Properties predicted by machine learning for materials that may not exist (not simulated directly):

compound  space group  method  maximum theoretical PV efficiency for a 0.5-micrometer-thick absorber (direct absorption only) [%]
C14H20N2O3S  P-1  ML-r2SCAN+rVV10 shifted to the HSE06 gap  0.1
MnSnPd6S2F14  P21  ML-r2SCAN+U shifted to the HSE06 gap  24.6
HfCr2NiPb2F14  P21/m  ML-r2SCAN+U shifted to the HSE06 gap  0.2
Tl2NpI6  P-1  ML-r2SCAN+rVV10 shifted to the HSE06 gap  20.5
NH4Zn4(NH3)(AsO4)3  P-1  ML-r2SCAN shifted to the HSE06 gap  0.0
Ba4Sn3O10  I4/mmm  ML-r2SCAN shifted to the HSE06 gap  0.8
Rb2LiGeBr5  C2/c  ML-r2SCAN+rVV10 shifted to the HSE06 gap  0.4
NaCdAu3(CN)6  P312  ML-r2SCAN shifted to the HSE06 gap + SOC  7.9
LiHo4AuO8  Cmmm  ML-r2SCAN shifted to the HSE06 gap  0.2
RbIrSe2  C2/c  ML-r2SCAN+rVV10 shifted to the HSE06 gap  23.9
Rb2Mn9Cr4Ge6O28  P-1  ML-r2SCAN+U shifted to the HSE06 gap  1.4
C8H12FNO4S  P-1  ML-r2SCAN+rVV10 shifted to the HSE06 gap  0.0
BiPt2AlS4  P-1  ML-r2SCAN shifted to the HSE06 gap + SOC  20.4
C24H20CdCl10O6  P-1  ML-r2SCAN+rVV10 shifted to the HSE06 gap  0.1
BaRe2O8  P-3m1  ML-r2SCAN+rVV10 shifted to the HSE06 gap  0.0
LiVCl2F4  I4/mmm  ML-r2SCAN+rVV10 shifted to the HSE06 gap  15.8
MnNbO5  Pnma  ML-r2SCAN+U shifted to the HSE06 gap  5.7
Cs6NpO6  R-3  ML-r2SCAN shifted to the HSE06 gap  0.0
ScCr2Ag2ClO8  P1  ML-r2SCAN shifted to the HSE06 gap  6.7
Li2BaGeO4  P3121  ML-r2SCAN shifted to the HSE06 gap  0.0
CoTlF5  C2/c  ML-r2SCAN+U shifted to the HSE06 gap  6.4
Rb2Zr6VCl18  R-3  ML-r2SCAN+U shifted to the HSE06 gap  18.7
K3Li2CdI2Cl5  P31m  ML-r2SCAN+rVV10 shifted to the HSE06 gap  0.4
Ca3AlAs3  Pnma  ML-r2SCAN shifted to the HSE06 gap  18.9